| Crystal | Symmetry | Method | CBM effective mass [m_e] |
|---|---|---|---|
| Cs$_{4}$F$_{20}$MgMn$_{3}$Tl$_{8}$ | P2$_{1}$/c | ML-r2SCAN | 0.63 |